Values estimated by a neural network for possibly hypothetical materials (not first-principles results)

At the ML-r²SCAN+rVV10 level, the (101̄4) surface plane of Ca2 Cl1 P1 in R3̄m shows an ionization energy of 3.93 eV. At the ML-DFT-r2SCAN level, HfSc4Ti2Al2Co11 in Cm shows a rigidity modulus of 79 GPa. At the ML-DFT-r2SCAN level, Ge1 H4 K2 N2 O2 in P2₁/c shows a rigidity modulus of 13.5 GPa. According to ML-r²SCAN+rVV10, bilayer Cu2As4S3I2 (remark: this method failed a lab check) has a work of separation of 0.299 J m-2. According to ML-DFT-r2SCAN, Mg in dilute solid solution in Hf in P6₃/mmc has a solution enthalpy referenced to the pure solute element of 0.38 eV. At the ML-r²SCAN+rVV10 with HSE06 band edges level, zirconium silicon sulfide/1L-phosphorene (remark: this method failed a lab check) shows a Φ_Bn of 0.85 eV. At the ML-DFT-r2SCAN level, the (0001) surface plane of As2 In1 Y2 in P6₃/mmc shows an E_vac − E_F of 4.05 eV. According to ML-DFT-r2SCAN, a neutral N vacancy in InScN2 in Pna21 (N-rich) has an energy of formation of 2.57 eV. According to ML-RPBE, the (112̄1) surface plane of Ni2 Sb1 in P6̄2m has an adsorption energy of atomic nitrogen at the GGA-RPBE level of 0.57 eV. At the ML-r²SCAN+rVV10 with HSE06 band edges level, nickel disilicide (110)/1L-Bi₂Se₃ (remark: this method failed a lab check) shows a Φ_Bn of -0.69 eV. At the ML-DFT-HSE06 level, the (100) surface plane of Ni1 Sn1 Ti1 in F4̄3m (from the bulk band edges) shows an ionization energy of 4.49 eV. According to ML-r²SCAN+rVV10, Fm-3m TaN(100) on Pnma YF3(010) (remark: this method failed a lab check) has a work of separation of 0.80 J m-2. At the ML-r²SCAN+rVV10 with HSE06 band edges level, P63/mmc InGaO3(11-20) on I4/mmm Sr4As2O(001) shows an E_v(InGaO₃) - E_v(Sr₄As₂O) of -2.92 eV. According to ML-r²SCAN with HSE06 band edges, Ca_Se in Ca1 Ga2 S2 Se2 in Cccm (remark: further charges may be stable) has a transition level ε(+1/0) measured from the VBM of 2.06 eV. According to ML-DFT-r2SCAN, Zn and Cu on each other's sites in Mg3ZnCu2Ag3 in P41 (charge: 0) has an energy cost of swapping two nearby atoms of 0.00 eV. At the ML-DFT-r2SCAN level, Hf1 Zn11 Zr1 in C2/m shows a ħω_p of 4.21 eV.